formula	symmetry	theory	n(589 nm)
orthorhombic SnCs2As2	Ibam, no. 72	ML-r2SCAN+rVV10 shifted to the HSE06 gap	2.95
Li2ZrH6	P-31m	ML-r2SCAN+rVV10 shifted to the HSE06 gap	2.33
Li2PbHfF8	C2	ML-r2SCAN shifted to the HSE06 gap	1.59
Cs2Rb4AgHg2S12F2	P-1	ML-r2SCAN shifted to the HSE06 gap	2.11
cubic CdCs6Br8	Fm-3m, no. 225	ML-r2SCAN+rVV10 shifted to the HSE06 gap	1.67
triclinic LiI·2H2O	P-1, no. 2	ML-r2SCAN+rVV10 shifted to the HSE06 gap	1.68
monoclinic C6H6BFO2	P2_1/c, no. 14	ML-r2SCAN+rVV10 shifted to the HSE06 gap	1.77
tetragonal InBiAg2S4	I-4, no. 82	ML-r2SCAN+rVV10 shifted to the HSE06 gap	3.14